1. TaCoAl (P3m1): ML-r2SCAN, quasi-harmonic to first order mean linear thermal expansion coefficient at 300 K from r2SCAN 7.6 ppm/°C
2. tetragonal B4Sc3Te12Y (P-4): ML-r2SCAN, quasi-harmonic to first order mean linear thermal expansion coefficient at 300 K from r2SCAN 10.6 ppm/°C
3. tetragonal Ba2S (P4/nmm): ML-DFT-r2SCAN direction-averaged coefficient of linear thermal expansion (CLTE) at 300 K 16.8 ppm/°C
4. orthorhombic CoLaNb2Si4 (Pnma): ML-r2SCAN, quasi-harmonic to first order mean linear thermal expansion coefficient at 300 K from r2SCAN 8.1 ppm/°C
5. monoclinic strontium monoaluminate (SrAl2O4) (P2_1/m): ML-DFT-r2SCAN direction-averaged coefficient of linear thermal expansion (CLTE) at 300 K 7.7 ppm/°C
6. SrAg2GeSe4 (I222): ML-r2SCAN, quasi-harmonic to first order mean linear thermal expansion coefficient at 300 K from r2SCAN 16.0 ppm/°C
7. orthorhombic As2TiW7 (Pmma): ML-DFT-r2SCAN direction-averaged coefficient of linear thermal expansion (CLTE) at 300 K 6.4 ppm/°C
8. triclinic Sb7Se22SnY21 (P1): ML-r2SCAN, quasi-harmonic to first order mean linear thermal expansion coefficient at 300 K from r2SCAN 10.7 ppm/°C
9. Na4(SF4)Te (P213): ML-DFT-r2SCAN direction-averaged coefficient of linear thermal expansion (CLTE) at 300 K 32.6 ppm/°C
10. NbZnNi2Pt2Rh2 (P21/m): ML-DFT-r2SCAN direction-averaged coefficient of linear thermal expansion (CLTE) at 300 K 9.9 ppm/°C
11. monoclinic C3Ir5NbTi3 (Pm): ML-DFT-r2SCAN direction-averaged coefficient of linear thermal expansion (CLTE) at 300 K 6.6 ppm/°C
12. Lu8Ti4Ga3Ge9 (P31m): ML-r2SCAN, quasi-harmonic to first order mean linear thermal expansion coefficient at 300 K from r2SCAN 10.7 ppm/°C
13. BaCu2O2 (I41/amd): ML-DFT-r2SCAN direction-averaged coefficient of linear thermal expansion (CLTE) at 300 K 10.6 ppm/°C
14. monoclinic AgMgO6ScW (P2_1): ML-r2SCAN, quasi-harmonic to first order mean linear thermal expansion coefficient at 300 K from r2SCAN 8.7 ppm/°C
15. TiSnO4 (I-42m): ML-r2SCAN, quasi-harmonic to first order mean linear thermal expansion coefficient at 300 K from r2SCAN 3.9 ppm/°C
16. TiB2 (P6/mmm): ML-r2SCAN, quasi-harmonic to first order mean linear thermal expansion coefficient at 300 K from r2SCAN 5.1 ppm/°C